Values estimated by a neural network for real and hypothetical materials (not first-principles results)

formula  theory  remark  work of adhesion (capped at twice the metal surface energy) [J/m²]
Ni(001) on TiSi2(111) (C54 structure)  ML-r²SCAN+rVV10  this method failed a lab check  4.3
CuZn(110)–indium oxide (01−12) (corundum type) interface  ML-r²SCAN+rVV10  this method failed a lab check  1.6
yttrium(0001)–CuAl2-type dinickel boride (101) interface  ML-r²SCAN+rVV10  this method failed a lab check  2.4
Os(0001) on Nb2C(01−12) (anti-CdI2 structure)  ML-r²SCAN+rVV10  this method failed a lab check  4.1